Crystal & Space group & Case & Method & Remark & Result \\
\hline
amorphous Sb48Mg27Sr25 oxynitride with 23% N & - & - & ML-r2SCAN meta-GGA & a learned potential made the glass & predicted gap with tail states 2.40 eV \\
film of tetragonal YSi2(101) on Cu2GeSe3(010) & - & - & ML-r2SCAN+rVV10 with HSE06 band edges & this method failed a lab check & electron barrier 0.03 eV \\
amorphous 80SiO2-14.3Al2O3-5.7TiO2 (mol%) & - & - & ML-HSE06 hybrid DFT & a learned potential made the glass & predicted gap with tail states 4.82 eV \\
CaGa4O7 & P63/m & (0001) surface & ML-r2SCAN meta-GGA & - & surface energy 1.20 J/m2 \\
Sn(100) bonded to CaF2(110) & - & - & ML-r2SCAN+rVV10 & this method failed a lab check & work of separation 0.33 J/m² \\
tetragonal SrY2Ag & P4mm & (103) face & ML-r2SCAN meta-GGA & - & adsorption energy of OH by r2SCAN -2.79 eV \\
LaNiAsO6 & P6322 & (0001) surface & ML-r2SCAN meta-GGA & - & surface energy 1.36 J/m2 \\
triclinic Ga5Sb11 & P1 & point defect V_Ga & ML-r2SCAN with HSE06 band edges & further charges may be stable & transition level above valence band (0/-1) 0.04 eV \\
amorphous 60.5SiO2-23.5Ta2O5-16TiO2 (mol%) & - & - & ML-r2SCAN meta-GGA & a learned potential made the glass & formation energy -2.93 eV/atom \\
TaCo2Pd2 & P4/mmm & (112) surface & ML-r2SCAN meta-GGA & - & surface energy 2.14 J/m2 \\
cubic Sc2SRh & Fm-3m & (111) face & ML-r2SCAN meta-GGA & - & surface energy 1.06 J/m2 \\
monoclinic C10H6F4O2P2 & P21 & - & ML-r2SCAN+rVV10 & - & mean electron effective mass 4.3 m_e \\
CaPtAg & Cmcm & - & ML-rev-vdW-DF2 & - & predicted band gap 0.00 eV \\
cubic Ca16Mn3AgN11 & Pm-3m & - & ML-DFT (PBEsol) & - & bulk modulus 71 GPa \\
amorphous B39Hf25Nb19Si17 oxide & - & - & ML-r2SCAN with HSE06's shift & a learned potential made the glass; this method failed a lab check & predicted Tauc gap 4.63 eV \\
CaGa2O4 & Cmc21 & at 300 K & ML-r2SCAN meta-GGA & - & isotopically pure lattice thermal conductivity 3.2 W/(m K) \\